Learned estimates of DFT results.

With ML-r2SCAN, we obtain for MnTiW2 (space group No. 123) a shear modulus of 93 GPa.